{"compound": "cubic AlP(110) with a tetragonal YB4(110) overlayer, lattice match 3", "method": "ML-r2SCAN+rVV10 with HSE06 band edges", "remark": "this method failed a lab check", "barrier height ΦBn [eV]": 0.67}
{"compound": "rhombohedral GeTe(11-20) with a monoclinic Pd5B2(100) overlayer", "method": "ML-r2SCAN+rVV10 with HSE06 band edges", "remark": "this method failed a lab check", "barrier height ΦBn [eV]": 0.68}
{"compound": "rhombohedral InSe(0001) with an orthorhombic Ag3Sn(001) overlayer", "method": "ML-r2SCAN+rVV10 with HSE06 band edges", "remark": "this method failed a lab check", "barrier height ΦBn [eV]": -0.26}
{"compound": "Pm-3m Pd3Sn(100) on Fm-3m GeTe(100)", "method": "ML-r2SCAN+rVV10 with HSE06 band edges", "remark": "this method failed a lab check", "barrier height ΦBn [eV]": 0.40}
{"compound": "tetragonal PdSe(100) with a cubic LaTe(100) overlayer", "method": "ML-r2SCAN+rVV10 with HSE06 band edges", "remark": "this method failed a lab check", "barrier height ΦBn [eV]": 0.10}
{"compound": "Fm-3m Co2FeAl(111) on Pnma SnSe(100)", "method": "ML-r2SCAN+rVV10 with HSE06 band edges", "remark": "this method failed a lab check", "barrier height ΦBn [eV]": 0.06}
{"compound": "Pmn21 WTe2(001) on P-3m1 Ag2BaS2(0001)", "method": "ML-r2SCAN+rVV10 with HSE06 band edges", "remark": "this method failed a lab check", "barrier height ΦBn [eV]": 1.43}
{"compound": "cubic CuI(110) with a perovskite Ti3AlN(110) overlayer", "method": "ML-r2SCAN+rVV10 with HSE06 band edges", "remark": "this method failed a lab check", "barrier height ΦBn [eV]": 1.21}
{"compound": "orthorhombic YCuS2(100) with a face-centered cubic Ag(111) overlayer", "method": "ML-r2SCAN+rVV10 with HSE06 band edges", "remark": "this method failed a lab check", "barrier height ΦBn [eV]": 0.79}
{"compound": "Pnnm PtGe2(010) on Ia-3 Gd2O3(110)", "method": "ML-r2SCAN+rVV10 with HSE06 band edges", "remark": "this method failed a lab check; 4f levels left out", "barrier height ΦBn [eV]": 1.75}
{"compound": "tetragonal CuGaS2(110) with a cubic LuMg(110) overlayer", "method": "ML-r2SCAN+rVV10 with HSE06 band edges", "remark": "this method failed a lab check", "barrier height ΦBn [eV]": 0.62}
{"compound": "Pm-3m Ti3AlC(100) on F-43m GaSb(110)", "method": "ML-r2SCAN+rVV10 with HSE06 band edges", "remark": "this method failed a lab check", "barrier height ΦBn [eV]": 0.38}
{"compound": "tetragonal Si3Ge(110) [diamond structure (100)] with an α-Ta(110) overlayer", "method": "ML-r2SCAN+rVV10 with HSE06 band edges", "remark": "this method failed a lab check", "barrier height ΦBn [eV]": 0.37}
{"compound": "cubic TiNiSn(110) with a hexagonal Zr(0001) overlayer", "method": "ML-r2SCAN+rVV10 with HSE06 band edges", "remark": "this method failed a lab check", "barrier height ΦBn [eV]": 0.06}
{"compound": "orthorhombic antiperovskite Sr3SiO(010) with a hexagonal Ti2InN(0001) overlayer", "method": "ML-r2SCAN+rVV10 with HSE06 band edges", "remark": "this method failed a lab check", "barrier height ΦBn [eV]": 0.76}
{"compound": "SrAs2O6(11-20) (P-31m) with a hexagonal Zn(0001) overlayer", "method": "ML-r2SCAN+rVV10 with HSE06 band edges", "remark": "this method failed a lab check", "barrier height ΦBn [eV]": 1.42}